| compound | symmetry | theory | result |
|---|---|---|---|
| K₄YTl₃S₈ | P1, no. 1 | ML-r2SCAN and r2SCAN+rVV10 | high-frequency dielectric constant 5.16 |
| niobium pentoxide | Pmmn, no. 59 | ML-r²SCAN | high-frequency dielectric constant ε∞ (r2SCAN) 4.85 |
| CsYCdTe₄Se | Cmcm, no. 63 | ML-r²SCAN | high-frequency dielectric constant ε∞ (r2SCAN) 8.3 |
| zinc-blende beryllium oxide | - | ML-HSE06 | high-frequency dielectric constant 2.94 |
| ordered ZnTe₀.₁₂₅Se₀.₂₅S₀.₆₂₅ | P1, no. 1 | ML-r²SCAN | high-frequency dielectric constant ε∞ (r2SCAN) 6.04 |
| PbB₂Se₄ | P2₁/c, no. 14 | ML-r²SCAN | high-frequency dielectric constant 7.99 |
| Al₂Ge₁₃Te₉Se₁₃ | R3, no. 146 | ML-r²SCAN | high-frequency dielectric constant ε∞ (r2SCAN) 11.2 |
| YNiSb | F-43m | ML-r²SCAN | high-frequency dielectric constant ε∞ (r2SCAN) 16.7 |
| ordered Sr₅.₇₅Ba₀.₂₅HfO₈ | Cmmm, no. 65 | ML-r²SCAN | high-frequency dielectric constant ε∞ (r2SCAN) 3.41 |
| K₂NiH₄ | I4/mmm, no. 139 | ML-HSE06 | high-frequency dielectric constant 2.94 |
| MnAl₄CdGaSe₉ | Cc, no. 9 | ML-r2SCAN and HSE06 | high-frequency dielectric constant 5.63 |
| Ba5B4TeO14 | I4mm | ML-r²SCAN | high-frequency dielectric constant 3.14 |
| Ni4GeO6 | P-3m1 | ML-r²SCAN | high-frequency dielectric constant 4.71 |
| NaGaAgGeAsS₇ | C2/m, no. 12 | ML-HSE06 | high-frequency dielectric constant 5.77 |
| AgSrB₃S₆ | Cc, no. 9 | ML-r²SCAN | high-frequency dielectric constant ε∞ (r2SCAN) 4.46 |
| CaNbO₃ | C2/c, no. 15 | ML-HSE06 | high-frequency dielectric constant 6.78 |
| C13H24N2O | Fdd2 | ML-HSE06 | high-frequency dielectric constant 2.41 |
| SrZnCr(PO4)2 | P1 | ML-r2SCAN+U and HSE06 | high-frequency dielectric constant 2.88 |
| Fr2Ca9Po3Te7 | P-1 | ML-HSE06 | high-frequency dielectric constant 5.38 |
| Sr₄ZrN₄ | P1̄, no. 2 | ML-r²SCAN | high-frequency dielectric constant 5.77 |
| Zr₃Pd₄Sb₄ | I4̄2m, no. 121 | ML-r²SCAN | high-frequency dielectric constant 17.4 |
| NaZn2(BO3)Br2 | P21 | ML-HSE06 | high-frequency dielectric constant 2.61 |
| Mg4Al6MoO16 | R-3m | ML-r²SCAN | high-frequency dielectric constant 3.30 |
| ordered BaMg₁.₅Zn₁.₅Se₄ | I4̄2m, no. 121 | ML-r²SCAN | high-frequency dielectric constant 5.40 |